{"compound": "Fr2LiCeCl6", "space_group": "Fm-3m", "method": "ML-r2SCAN+U+rVV10", "hydrostatic pressure coefficient of the energy gap [meV/GPa]": -8}
{"compound": "CrNb₆K₂Cl₁₈", "space_group": "R3̄", "method": "ML-r2SCAN+U", "hydrostatic pressure coefficient of the energy gap [meV/GPa]": -9}
{"compound": "Ho₃NdS₆", "space_group": "P2₁/m", "method": "ML-r²SCAN", "remark": "4f levels left out", "hydrostatic pressure coefficient of the energy gap [meV/GPa]": -36}
{"compound": "InZnBaP₂", "space_group": "C2/m", "method": "ML-r²SCAN", "hydrostatic pressure coefficient of the energy gap [meV/GPa]": 17}
{"compound": "TlRb₅FrSO₃F₇", "space_group": "P2₁/c", "method": "ML-r²SCAN", "hydrostatic pressure coefficient of the energy gap [meV/GPa]": 15}
{"compound": "NiAl2S4", "space_group": "P-3m1", "method": "ML-r2SCAN+rVV10", "hydrostatic pressure coefficient of the energy gap [meV/GPa]": -40}
{"compound": "In₂GeS", "space_group": "I4̄2d", "method": "ML-r2SCAN+rVV10", "hydrostatic pressure coefficient of the energy gap [meV/GPa]": 90}
{"compound": "GaCuGeTe₄", "space_group": "I4̄", "method": "ML-r2SCAN+rVV10", "hydrostatic pressure coefficient of the energy gap [meV/GPa]": -88}
{"compound": "Sc2BiTaO7", "space_group": "P4/m", "method": "ML-r²SCAN", "hydrostatic pressure coefficient of the energy gap [meV/GPa]": -2}
{"compound": "ZnMg₁₄CuO₁₆", "space_group": "P4/mmm", "method": "ML-r²SCAN", "hydrostatic pressure coefficient of the energy gap [meV/GPa]": -9}
{"compound": "Si₆H₈AgIN₂", "space_group": "P1̄", "method": "ML-r2SCAN+rVV10", "hydrostatic pressure coefficient of the energy gap [meV/GPa]": -92}
{"compound": "Ta₁₀FeSr₄O₃₀", "space_group": "Imm2", "method": "ML-r2SCAN+U", "hydrostatic pressure coefficient of the energy gap [meV/GPa]": -8}
{"compound": "Cd5GeS5O", "space_group": "P-1", "method": "ML-r2SCAN+rVV10", "hydrostatic pressure coefficient of the energy gap [meV/GPa]": 14}
{"compound": "NaVF3", "space_group": "R3c", "method": "ML-r2SCAN+U", "hydrostatic pressure coefficient of the energy gap [meV/GPa]": 28}
{"compound": "Ca₄NiO₅", "space_group": "I4/m", "method": "ML-r²SCAN", "hydrostatic pressure coefficient of the energy gap [meV/GPa]": 2}
{"compound": "MgCrRhS4", "space_group": "Imma", "method": "ML-r²SCAN", "hydrostatic pressure coefficient of the energy gap [meV/GPa]": -1}